Estimates for ideal, clean interfaces

Zr$_{5}$Si$_{3}$(0001)/WS$_{2}$(0001)
functional: ML-estimated r²SCAN+rVV10
remark: this method failed a lab check: work of separation
work of separation: 1.25 J/m²

HgIn(01$\bar{1}$2)/Ag(110)
functional: ML-estimated r²SCAN+rVV10
work of separation: 1.67 J/m²

NbP(001)/V$_{3}$Ge(111)
functional: ML-estimated r²SCAN+rVV10
work of separation: 4.81 J/m²

Pm-3n Mo3Si(110) on Pm-3m ScPt(110)
functional: ML-estimated r²SCAN+rVV10
work of separation: 3.25 J/m²

CuGaO$_{2}$(01$\bar{1}$2)/ZnGa$_{2}$Te$_{4}$(100)
functional: ML-estimated r²SCAN+rVV10
work of separation: 0.32 J/m²

Pm-3m TmIn3(100) on I4/mmm In(001)
functional: ML-estimated r²SCAN+rVV10
work of separation: 1.66 J/m²

ThP(100)/XeF$_{2}$(101)
functional: ML-estimated r²SCAN+rVV10
remark: this method failed a lab check: work of separation
work of separation: 4.19 J/m²

V$_{3}$B$_{2}$(201)/RbSmO$_{2}$(10$\bar{1}$1)
functional: ML-estimated r²SCAN+rVV10
remark: this method failed a lab check: work of separation
work of separation: 1.24 J/m²

Ti$_{3}$Se$_{4}$(10$\bar{1}$0)/Lu(10$\bar{1}$1)
functional: ML-estimated r²SCAN+rVV10
work of separation: 2.23 J/m²

bcc W(110)/PtSb(10$\bar{1}$1)
functional: ML-estimated r²SCAN+rVV10
work of separation: 3.41 J/m²

SrF$_{2}$(110)/LaLuO$_{3}$(100)
functional: ML-estimated r²SCAN+rVV10
work of separation: 0.96 J/m²

Pm-3m BaMoO3(100) on Fm-3m HfN(100)
functional: ML-estimated r²SCAN+rVV10
work of separation: 2.42 J/m²